Estimates from a network trained on simulations for materials that may not exist.

When a neutral vacancy on the Cu sublattice (VCu) in rhombohedral Rh$_2$CuAl$_4$ (space group R$\bar{3}$m, rhombohedral) (Cu-rich) is calculated with ML-r²SCAN, the formation enthalpy is 0.62 eV.
When a neutral missing Mn atom (V(Mn)) in Mn2NPY (space group Cmcm) (Mn-rich) is calculated with ML-r²SCAN, the formation enthalpy is 1.31 eV.
We ran ML-r²SCAN on a neutral Sr vacancy in SrAg2B2 (space group I4/mmm) (Sr-rich) and found that its formation enthalpy is 3.03 eV.
When a neutral O vacancy in LaCoO3 (space group R-3) (O-rich) is calculated with ML-r²SCAN, the formation enthalpy is 3.49 eV.